Machine-learning estimates, not calculations

SrAg$_5$(0001) with an As(0001) overlayer
functional: ML-estimated r2SCAN+rVV10
work of separation W$_{sep}$: 1 J m⁻²

Cs$_2$O(0001) with a Ti$_5$Si$_3$(10$\bar{1}$1) overlayer
functional: ML-estimated r2SCAN+rVV10
remark: this method failed a lab check: work of separation
work of separation W$_{sep}$: 0.98 J m⁻²